Neural-network predictions for real and hypothetical materials.

1. KRh2O3 (R-3m): ML-DFT (r2SCAN) effective mass of electrons 4.1 m0
2. Cs2RbLi6Ga2FeCl18 (R-3): ML-r2SCAN+rVV10 effective mass of electrons 25.3 m0
3. AlMo4S8 (R3m): ML-DFT (r2SCAN) effective mass of electrons 9.8 m0
4. tetragonal Sr6OS5 (P-4m2, #115): ML-HSE06 with spin-orbit coupling where it matters, over all directions effective mass of electrons 0.48 m0